Surrogate-model predictions

{"formula": "In2O3", "sg": "Ia-3", "case": "W migration by the interstitial mechanism, bixbyite, charge +6", "xc": "surrogate r2SCAN", "migration energy [eV]": 1.8}
{"formula": "SnO2", "case": "+1 state of interstitially diffusing As, rutile", "xc": "ML-predicted r2SCAN", "migration barrier [eV]": 0.89}
{"formula": "Ge", "sg": "Fd-3m", "case": "interstitially diffusing Ta [0], diamond-cubic", "xc": "ML-estimated r2SCAN", "kinetic barrier to long-range diffusion [eV]": 1.79}
{"formula": "HfO2", "sg": "P21/c", "case": "migration of interstitial In, monoclinic, charge +1", "xc": "ML-estimated r2SCAN", "long-range migration barrier [eV]": 2.22}
{"formula": "BAs", "case": "B-site Hf with an adjacent B vacancy in charge state -2, zinc-blende", "xc": "ML-predicted r2SCAN", "rate-limiting migration barrier [eV]": 3.76}
{"formula": "SiC", "sg": "F-43m", "case": "migration of interstitial Ti, 3C, charge +2", "xc": "surrogate HSE06", "rate-limiting migration barrier [eV]": 2.51}
{"formula": "BN", "case": "mobile interstitial Ru with charge +2, hexagonal", "xc": "estimated r2SCAN", "migration barrier [eV]": 0.81}
{"formula": "C", "case": "interstitial Cr atom [+3], diamond-cubic", "xc": "surrogate r2SCAN", "rate-limiting migration barrier [eV]": 2.32}
{"formula": "zinc-blende CdTe", "case": "Ti on interstitial sites in the +1 charge state", "xc": "ML-predicted r2SCAN", "diffusion barrier [eV]": 1.03}
{"formula": "TiO2", "sg": "P42/mnm", "case": "interstitially diffusing F carrying total charge -1, rutile", "xc": "estimated HSE06", "rate-limiting migration barrier [eV]": 0.33}
{"formula": "Pt", "sg": "Fm-3m", "case": "Ge(Pt) diffusing via V(Pt), fcc", "xc": "estimated r2SCAN", "migration barrier [eV]": 0.87}
{"formula": "monoclinic ZrO2", "case": "C interstitial with charge +2", "xc": "estimated r2SCAN", "migration enthalpy [eV]": 1.27}
{"formula": "α-Al2O3", "case": "interstitial P atom [+3]", "xc": "ML-estimated r2SCAN", "hopping barrier for long-range diffusion [eV]": 2.79}
{"formula": "Sc2O3", "sg": "Ia-3", "case": "Sb_int carrying total charge -1, bixbyite", "xc": "ML-estimated r2SCAN", "migration energy [eV]": 1.21}
{"formula": "NiSi2", "case": "vacancy-assisted S on Si sites (with V_Si), fluorite-type", "xc": "ML-r2SCAN", "migration barrier [eV]": 1.48}